formula; space group; system; theory; remark; (0/−) defect level above the top of the valence band [eV]
orthorhombic BaBe2O7Si2; Pmn21, No. 31; Li incorporated on the Be sublattice; ML-r2SCAN with HSE06 band edges; further charges may be stable; 1.8